We used a machine-learned model to estimate what the named method would give for every value below; these are not calculations or measurements. Some random noise has been added.

For the interface segregation energy of Se occupying one Si site at the buried interface of HfMo$_2$ (relaxed from COD 1522747)-covered Si(001) (remark: an idealized interface), ML-predicted r²SCAN yields -2.76 eV.
Result for the Ru interstitial where a-Si$_{0.7}$Ge$_{0.3}$O$_2$ meets Si(001) (remark: an idealized interface; a learned potential made the glass), ML-predicted r²SCAN level, energy of segregation (dopant at the optimal interface site minus dopant in the semiconductor): -0.7 eV.
The ML-predicted HSE06 number for the complex binding energy for neutral pair from neutral constituents (positive = bound) of H(O)–Sb(O) in rutile tin dioxide (#136) is -0.1 eV.
At the ML-predicted HSE06 level, the binding energy E_b for neutral pair from neutral constituents (positive = bound) for an Y_Hf-V_O pair in zircon-type HfSiO4 is 4.5 eV.
The entry for P occupying one Si site at an interface site in the K/Si(111) stack (remark: an idealized interface) records the ML-predicted r²SCAN interface segregation energy as -1.63 eV.
For the capture energy (drop in energy on adding one neutral interstitial to the neutral cluster) of the complex formed when an interstitial Nb atom joins a dopant-vacancy complex of composition BiV in diamond-cubic Ge (Fd-3m), ML-predicted HSE06 yields about 2.8 eV.
Entry for the chlorine-chlorine pair (Cl_i–Cl_i) in wurtzite gallium nitride: ML-predicted HSE06 binding energy (positive if they attract) (between neutral defects) = 1.2 eV.
Applied to Er on Si(110) with a single Pd interstitial at the interface (remark: an idealized interface), ML-predicted r²SCAN gives the segregation energy (best interface site versus semiconductor bulk, negative values favour pile-up) as about -2.1 eV.
What does ML-predicted HSE06 give for the binding energy (positive if they attract) (between neutral defects) of a C interstitial defect next to Fe substituting for Ge (C_i–Fe_Ge) in zinc blende Si0.5Ge0.5 (F-43m, an ordered alloy)? 2.1 eV.
For the Na interstitial at the buried interface of Sb-covered Si(110) (remark: an idealized interface), we find the ML-predicted r²SCAN segregation energy (minimum dopant energy over interface sites minus its energy within the semiconductor) to be -2.6 eV.
In the case of P on a host lattice site at the Si(001) face beneath a layer of TiSe (remark: an idealized interface), the dopant segregation energy (positive if the dopant prefers the semiconductor interior to every interface site) from ML-predicted r²SCAN is -1.44 eV.
With ML-predicted HSE06, the binding energy (positive if they attract) (between neutral defects) for a Sc(Si)-Ta(i) pair in zincblende Si0.5Ge0.5 (ordered alloy) is about 2.2 eV.
We report the ML-predicted HSE06 binding energy (neutral defects, positive = bound) for substitutional C on the Se site paired with the Pt interstitial in ZnSe as about 3.14 eV.
Turning to an extra B atom between lattice sites placed at the HfGe-on-Si(001) interface (remark: an idealized interface), the ML-predicted r²SCAN segregation energy (negative when the best interface site is more stable than a site inside the semiconductor) amounts to -4.8 eV.
Method: ML-predicted HSE06; property: complex binding energy (positive = bound) for neutral pair from neutral constituents; structure: In on Si's site next to Li on Si's site in 3C-SiC (F-43m); value: 0.2 eV.
Within ML-predicted HSE06, the interstitial detachment energy (cost of moving the added interstitial far from the cluster, all species neutral) for the complex formed when interstitial Cl joins the vacancy-centred Al4V cluster in α-Ge comes to 4.7 eV.
In the case of Pb(111) on Pb-terminated PbTiO$_3$(100) (tetragonal perovskite structure) with 1.12 ML of C between them (remark: this method failed a lab check: a work of adhesion's change between two substrates), the relaxed work of adhesion from ML-predicted r2SCAN+rVV10 is 0.4 J/m².
